These calculated values have been blurred a little, so none is exact

{"compound": "ZrO2", "space_group": "P42/nmc", "system": "B migration by the interstitial mechanism, tetragonal, charge +3", "method": "approximate r2SCAN", "remark": "With this defect the whole of the smaller supercell can distort from the tetragonal structure, and fall in r2SCAN by 0.2 eV", "migration barrier in the (0 0 1) plane [eV]": 0.97}
{"compound": "zinc monosulfide", "space_group": "F-43m", "system": "diffusion of the Ti_{Zn}-v_{Zn} complex, zinc-blende, q=0", "method": "approximate r2SCAN", "E_mig for 3D diffusion [eV]": 1.33}